Values estimated by a neural network for real and hypothetical materials:

formula; space group; functional; LSPR quality factor −ε′/ε″ (λ = 633 nm)
ZrRhCu; P4/nmm; ML-r2SCAN meta-GGA; 0.00
ScGe2CuAu2Zn3; Amm2; ML-r2SCAN meta-GGA; 0.09
CeMn2; #227; ML-r2SCAN meta-GGA; 0.23
MnAu6Al2; P-62m; ML-r2SCAN meta-GGA; 0.66
SrSb2Pd3Au6; P3m1; ML-r2SCAN meta-GGA; 0.21
SePt2N3; P-3m1; ML-r2SCAN meta-GGA; 0.08
Ga6FeCo7Ir3; Im-3m; ML-r2SCAN+rVV10; 0.06
RuB; #59; ML-r2SCAN meta-GGA; 0.00
Zr2Ir5Pt; #55; ML-r2SCAN meta-GGA; 0.01
Zn2Ag8Al; #12; ML-r2SCAN meta-GGA; 3.37
Hf3Ga12Ni4IrPt4; #59; ML-r2SCAN meta-GGA; 0.02
RhCuSn2; #6; ML-r2SCAN meta-GGA; 0.21
Mg2VCoSi; #65; ML-r2SCAN meta-GGA; 0.06
Mg2Ir2Ge; #71; ML-r2SCAN meta-GGA; 0.15
Ca3Cu4Ge7; #12; ML-r2SCAN meta-GGA; 0.19
La3SeS2; Immm; ML-r2SCAN+rVV10; 1.15